compound  symmetry  system  theory  remark  result
film of Pb(110) (Fm-3m) on YInO3(001) (Pnma)  -  -  ML-r2SCAN+rVV10  this method failed a lab check  work of separation (WoS) 0.85 J m⁻²
hexagonal Mg4Ba3Ge5B12(10-10) surface  P63/mmc  -  ML-DFT-r2SCAN  -  WF 3.12 eV
glassy gallium-germanium-arsenic-tellurium (15 at.% Ga, 32 at.% Ge, 21 at.% As and 32 at.% Te)  -  -  ML-r2SCAN+D3  a learned potential made the glass  per-atom formation energy -0.04 eV per atom
orthorhombic Zn9Mg2Ca3  Immm  -  ML-DFT-r2SCAN  -  plasma frequency 4.77 eV
hexagonal Cu9Mg2Ba  P63/mmc  -  ML-DFT-r2SCAN  -  modulus of elasticity in shear 35.8 GPa
Nb(110)/1L-MoSi2N4 junction  -  -  ML-r2SCAN+rVV10 with HSE06 band edges  this method failed a lab check  barrier height Φ_Bn 0.06 eV
monoclinic HgTlLuKI4  C2/c  -  ML-r2SCAN+rVV10  -  predicted VBM–CBM gap 2.19 eV
orthorhombic Zn2La3AsSe3S2  Pnma  -  ML-r2SCAN and r2SCAN+rVV10  -  ε_s 20.4
cubic ZnCd3Te4(310) surface  P-43m  -  an ML model of the study of adsorption in HSE06 (starting from r2SCAN's structures)  -  E_ads(S) from HSE06 0.61 eV
monoclinic BiScMg5Cs2Te8S  P2/m  -  ML-DFT-HSE06  -  predicted VBM–CBM gap 1.99 eV
tetragonal Ru2CoTa  P4/mmm  neutral Ru vacancy (V(Ru)), Ru-rich conditions  ML-DFT-r2SCAN  -  ΔE_f 2.19 eV
Pr7Sc3Be6B3  Cm  neutral B vacancy, B-rich  ML-DFT-r2SCAN  -  ΔE_f 1.40 eV
glassy Si25.4Al10.9O56.7N7  -  -  ML-DFT-r2SCAN  a learned potential made the glass  low-frequency dielectric constant 5.27
Ge0.28125Si0.71875/In0.4375Al0.5625As0.375P0.625, (001) orientation, at the in-plane lattice constant of GaAs  -  -  ML-HSE06 + spin-orbit coupling  this method failed a lab check  valence band offset of the first layer with respect to the second layer 0.56 eV
trigonal YScAg2O4  P-3m1  Y-on-Ag antisite (Y(Ag))  ML-DFT-HSE06  further charges may be stable  charge-state transition level (0/+) referenced to the VBM 2.73 eV
Sc5Sn3/AlN(10-10) stack  -  -  ML-DFT-r2SCAN  -  areal energy density of the interface 1.33 J m⁻²
orthorhombic SnCs2O2(110) surface  P212121  -  ML-DFT-r2SCAN  -  surface energy 0.23 J m⁻²
tetragonal CoLa2Ge4Si3  P-4m2  -  ML-DFT-r2SCAN  -  modulus of elasticity in shear 37.7 GPa
SrCo2O6  P-31m  -  ML-DFT-r2SCAN  without LO-TO splitting  ω_max(Γ) 677 1/cm
glassy La28.1Zr9.9O62  -  -  ML-r2SCAN+rVV10  a learned potential made the glass  density (d) 6.05 g cm⁻³
monoclinic GdIO5  C2/c  -  ML-DFT-HSE06  -  predicted VBM–CBM gap 3.09 eV
Al(111)/1L-TiS3 junction  -  -  ML-r2SCAN+rVV10  -  energy per unit area to separate the interface into unrelaxed slabs 1.41 J m⁻²
a-AlNbO4 deposited on SiGe3  -  -  ML-r2SCAN with hybrid band edges  a learned potential made the glass; this method failed a lab check  conduction band discontinuity (barrier for electrons) 1.16 eV
film of Sr(0001) (P63/mmc) on Ba3As14(010) (P21/c)  -  -  ML-r2SCAN+rVV10  this method failed a lab check  work of separation (WoS) 1.69 J m⁻²